| Compound | Space group | Case | Functional | Remark | Result |
|---|---|---|---|---|---|
| orthorhombic BaCo2C2 | Amm2, No. 38 | - | ML-DFT-r2SCAN | - | formation energy 0.10 eV per atom |
| Sc(0001) on Ta2O5(110) (B-type pentoxide structure) | - | - | ML-r2SCAN+rVV10 with HSE06 band edges | - | electron barrier 0.54 eV |
| In0.5Ga0.5As0.25P0.75–In0.5Al0.5As0.25P0.75 heterointerface grown on GaAs(110) | - | - | ML-HSE06 + spin-orbit coupling | this method failed a lab check | electron barrier from the first layer into the second 0.06 eV |
| a-Si20.9Al12.6P4.6O41.5N20.4 | - | - | ML-r2SCAN+rVV10 | a learned potential made the glass | formation energy -2.28 eV/atom |
| amorphous Ga0.6Zr0.4O1.24N0.31 on GaN | - | - | ML-r2SCAN with hybrid band edges | a learned potential made the glass; this method failed a lab check | electron barrier 0.91 eV |
| amorphous SiO2–CuAl interface | - | - | ML-DFT-r2SCAN | a learned potential made the glass | unrelaxed work of separation 0.57 J/m² |
| VB(010) on top of ThCl4(101) | - | - | ML-r2SCAN+rVV10 with HSE06 band edges | this method failed a lab check | electron barrier 0.87 eV |
| tetragonal LiPdSn4 | I4/mcm, No. 140 | - | ML-r2SCAN+rVV10 | - | plasma frequency 4.78 eV |
| BaMg2As2(0001)/Si(110) junction, fit 2 | - | - | ML-r2SCAN+rVV10 with HSE06 band edges | - | valence offset (film less substrate) -0.45 eV |
| orthorhombic HfZr2Ir2ZnAl3 | Amm2, No. 38 | - | ML-DFT-r2SCAN | - | shear modulus 73 GPa |
| Ag2AsOF5 | Imm2 | (001) surface, from the bulk band edges | ML-DFT-r2SCAN | - | ionization energy 6.89 eV |
| tetragonal Sc4In6Mo5O30 | I-42m, No. 121 | - | ML-DFT-r2SCAN | - | bulk modulus 142 GPa |